# A fitted model's guesses for possibly hypothetical materials

When BaTiO3/K0.5Ag0.5Nb0.25Sb0.75O3 on SrTiO3(001) is calculated with an ML model of a dielectric-dependent hybrid+SOC (remark: this method failed a lab check), the conduction band step from BaTiO3 to K0.5Ag0.5Nb0.25Sb0.75O3 is -0.6 eV.

We ran ML-r2SCAN+rVV10 on a stack of two Pd monolayers (remark: this method failed a lab check) and found that its work of separation is 0.44 J m-2.

We ran ML-r2SCAN+rVV10 on non-crystalline SiBAlOx (Si:B:Al = 44:39:17) (remark: a learned potential made the glass) and found that its ρ is 2.1 g/cm3.

When AgCoGe2Te9P2 (space group Pmc2_1) is calculated with ML-r2SCAN+rVV10, the predicted energy gap is 0.0 eV.

When interstitial B (B(i)) in barium magnesium carbonate (BaMg(CO3)2) (space group Pnma) is calculated with an ML model of the study of a defect (r2SCAN, against HSE06's band edges) (remark: further charges may be stable), the defect formation energy at mid-gap under the most favorable growth conditions is 4.5 eV.

We ran ML-r2SCAN with HSE06 band edges on Ge(111) with a Ni2In3 overlayer (remark: this method failed a lab check) and found that its n-type SBH is 0.6 eV.

We ran ML-r²SCAN on MoW4Ga2 (space group R-3m) and found that its enthalpy of formation is 0.1 eV per atom.

We ran ML-r2SCAN+U on C5H6MnN2O6 (space group P21/c) and found that its CBM effective mass is 8 m₀.